Surrogate-model predictions

polar orthorhombic HfO2, complex of La in place of one Hf atom and a N interstitial | ML-HSE06 | binding energy (positive if they attract) (La_Hf(-1) + N_i(+2) → La_Hf–N_i(+1)) 0.67 eV